Surrogate-model predictions

Formula	Functional	Remark	Work of separation [J/m²]
ε-Ni3N (0001)/hexagonal Ti2GaC (0001)	surrogate r²SCAN+rVV10	-	5.79
TaN (11-20) [P-62m]/monoclinic Ga2O3 (100)	surrogate r²SCAN+rVV10	this method failed a lab check: work of separation	1.42